ZrAl$_{10}$ZnN$_{12}$ in Pmn2$_1$ | ML-r²SCAN | r2SCAN-BTE orientationally averaged lattice thermal conductivity at 300 K in the isotopically pure limit 58 W/(m·K)
NaCaAs in P21 | ML-r2SCAN+rVV10 | r2SCAN-BTE orientationally averaged lattice thermal conductivity at 300 K in the isotopically pure limit 2.07 W/(m·K)
SrMgNiF$_6$ in P$\bar{3}$1c, for T = 300 K | ML-r2SCAN+U | isotope-pure lattice thermal conductivity (LTC) 4.4 W/(m·K)
La$_2$AlGaTe$_6$ in P3m1, for T = 300 K | ML-r2SCAN+U | isotope-pure lattice thermal conductivity (LTC) 1.43 W/(m·K)
MgTeO$_4$ in Pbcn | ML-r²SCAN | r2SCAN-BTE orientationally averaged lattice thermal conductivity at 300 K in the isotopically pure limit 8.4 W/(m·K)
Ba$_3$Li$_2$S$_4$ in C2/m, for T = 300 K | ML-r2SCAN+rVV10 | isotope-pure lattice thermal conductivity (LTC) 2.61 W/(m·K)
MgCo$_4$O$_8$ in R3m, for T = 300 K | ML-r2SCAN+U | isotope-pure lattice thermal conductivity (LTC) 29.7 W/(m·K)
Cu2CdSnTeS3 in Cm | ML-r²SCAN | r2SCAN-BTE orientationally averaged lattice thermal conductivity at 300 K in the isotopically pure limit 4.4 W/(m·K)
In$_2$TeS$_2$ in I4$_1$md, for T = 300 K | ML-r2SCAN+rVV10 | isotope-pure lattice thermal conductivity (LTC) 1.70 W/(m·K)
Sr$_2$ZrO$_4$ in P4$_1$22 | ML-r²SCAN | r2SCAN-BTE orientationally averaged lattice thermal conductivity at 300 K in the isotopically pure limit 4.9 W/(m·K)
C$_7$H$_8$N$_4$S in Fmm2 | ML-r²SCAN | r2SCAN-BTE orientationally averaged lattice thermal conductivity at 300 K in the isotopically pure limit 1.67 W/(m·K)
Cu$_2$FeZn$_2$W$_2$Te$_8$ in P$\bar{4}$, temperature: 300 | ML-r²SCAN | r2SCAN-BTE orientationally averaged lattice thermal conductivity at 300 K in the isotopically pure limit 4.3 W/(m·K)